Neural-network predictions for known or invented materials (not first-principles results):

ML-r2SCAN+U and HSE06 gives Si2Se3 (Pnma) a low-frequency dielectric constant of 14.3.
ML-r2SCAN+U and HSE06 gives AgNb13O33 (No. 5) a low-frequency dielectric constant of 47.3.
ML-r2SCAN gives AlFRb2S10Si4 (No. 26) a low-frequency dielectric constant of 6.23.
ML-r2SCAN gives HO3RbTe (No. 2) a low-frequency dielectric constant of 7.7.
ML-r2SCAN predicts that Ga6Mg2O12SeSr2 (No. 39) has a low-frequency dielectric constant of 11.4.
ML-r2SCAN gives Bi3ClO4 (No. 13) a low-frequency dielectric constant of 30.1.
ML-r2SCAN and r2SCAN+rVV10 predicts that Na3NpO4(OH)2·6H2O (C2/c) has a low-frequency dielectric constant of 5.85.
ML-r2SCAN+U+rVV10 and HSE06 gives CdGeH4O4 (Pmn21) a low-frequency dielectric constant of 7.0.
ML-r2SCAN gives Al5C3Ge5La3O16 (No. 6) a low-frequency dielectric constant of 13.1.
ML-r2SCAN predicts that Ag2PdS2 (Cmc21) has a low-frequency dielectric constant of 19.5.
ML-r2SCAN and r2SCAN+rVV10 predicts that CaY2F12 (P-1) has a low-frequency dielectric constant of 8.3.
ML-r2SCAN gives Cs2HfO3 (Cmcm) a low-frequency dielectric constant of 12.7.
ML-r2SCAN predicts that ordered Ba0.5Sr0.5Li4N2 (No. 141) has a low-frequency dielectric constant of 15.6.
ML-r2SCANh predicts that AlLuO4Zn (No. 160) has a low-frequency dielectric constant of 11.3.
ML-r2SCAN gives Ag4BeS7Si2 (No. 9) a low-frequency dielectric constant of 9.1.
ML-r2SCAN gives Li2O6TeTi (No. 34) a low-frequency dielectric constant of 23.3.
ML-r2SCAN+U and HSE06 gives CrSiNbO6 (P42nm) a low-frequency dielectric constant of 20.7.
ML-r2SCAN predicts that LuNbO4 (P2/c) has a low-frequency dielectric constant of 19.1.
ML-PBEsol+U gives AsCr5O18RuW (No. 15) a low-frequency dielectric constant of 19.3.
ML-r2SCAN and r2SCAN+rVV10 predicts that Na2LiNpBr6 (R3) has a low-frequency dielectric constant of 7.4.
ML-r2SCAN+U and HSE06 gives Mn2O19Ti3V4 (No. 15) a low-frequency dielectric constant of 20.7.
ML-r2SCAN gives Ba3IrO6Sb (No. 167) a low-frequency dielectric constant of 16.5.
ML-r2SCAN and r2SCAN+rVV10 predicts that CsSmTe2 (No. 166) has a low-frequency dielectric constant of 12.2.
ML-r2SCAN gives BeTeO3·H2O (P212121) a low-frequency dielectric constant of 7.9.
ML-r2SCAN and r2SCAN+rVV10 gives La3PTe3 (No. 12) a low-frequency dielectric constant of 20.6.
ML-r2SCAN gives Cs2Zr3O7 (Pnma) a low-frequency dielectric constant of 14.3.
ML-r2SCAN+U, with HSE06's ε∞ gives LiCuO2 (C2/c) a low-frequency dielectric constant of 12.5.
ML-r2SCANh predicts that AgS4SiY (No. 11) has a low-frequency dielectric constant of 11.7.
ML-r2SCAN gives Ba3La2Sb4 (P212121) a low-frequency dielectric constant of 24.4.
ML-r2SCAN+U and HSE06 predicts that CaNiO3 (No. 148) has a low-frequency dielectric constant of 12.7.
ML-r2SCAN predicts that Ca2O3Pt (No. 64) has a low-frequency dielectric constant of 14.5.
ML-r2SCAN gives Ag3CsO2 (No. 12) a low-frequency dielectric constant of 9.1.